C₁₃H₁₅NOS₂ [P2₁] | ML-r2SCAN+rVV10 | electron density of states mass: 6 m_e
Na2LiGaF6 [P-1] | ML-r2SCAN | electron density of states mass: 0.6 m_e
Er(N2H4)2(GaH4) [Cc] | ML-r2SCAN | electron density of states mass: 0.9 m_e
Ga₇LaO₂₄Ti₆ [P1] | ML-r2SCAN | electron density of states mass: 9 m_e